{"compound": "HgMnTe2", "space_group": "I-42d", "method": "ML-r2SCAN+rVV10", "basal-plane hole effective mass [mₑ]": 0.88}
{"compound": "Mg2ZnWN4", "space_group": "I-42m", "method": "ML-DFT-r2SCAN", "basal-plane hole effective mass [mₑ]": 1.16}
{"compound": "La3Y9Bi2O24", "space_group": "P63", "method": "ML-DFT-r2SCAN", "basal-plane hole effective mass [mₑ]": 10.3}
{"compound": "Ce4ThO10", "space_group": "I4/m", "method": "ML-DFT-r2SCAN", "basal-plane hole effective mass [mₑ]": 2.12}
{"compound": "CaMg3GeN4", "space_group": "I41/a", "method": "ML-DFT-r2SCAN", "basal-plane hole effective mass [mₑ]": 4.0}
{"compound": "La3AuSiSe7", "space_group": "P63", "method": "ML-r2SCAN+rVV10", "basal-plane hole effective mass [mₑ]": 1.04}
{"compound": "MgBaTe2", "space_group": "P3m1", "method": "ML-r2SCAN+rVV10", "basal-plane hole effective mass [mₑ]": 1.29}
{"compound": "BeGe2P2", "space_group": "P-4m2", "method": "ML-r2SCAN+rVV10", "basal-plane hole effective mass [mₑ]": 0.278}
{"compound": "Ba2ZnIrO6", "space_group": "I4/m", "method": "ML-DFT-r2SCAN", "basal-plane hole effective mass [mₑ]": 3.04}
{"compound": "Cs4La3SbS8", "space_group": "R-3m", "method": "ML-r2SCAN+rVV10", "basal-plane hole effective mass [mₑ]": 1.40}
{"compound": "KSrLuBr6", "space_group": "P-31c", "method": "ML-r2SCAN+rVV10", "basal-plane hole effective mass [mₑ]": 8.9}
{"compound": "La5AgTe8", "space_group": "I-4", "method": "ML-DFT-r2SCAN", "basal-plane hole effective mass [mₑ]": 0.55}